Machine-learning estimates, not calculations

With ML-HSE06, we obtain for the Nb_Hf-Na_i pair in monoclinic HfO2 (remark: shallow levels aren't counted) a transition level above valence band (+2/+1) of 3.49 eV.